ML-r²SCAN gives the dilute limit of Sn doping in zirconium in P63/mmc a heat of solution ΔH_sol from the pure element of -1.29 eV.
ML-r²SCAN gives the dilute limit of Sn doping in aluminum a heat of solution ΔH_sol from the pure element of 1.14 eV.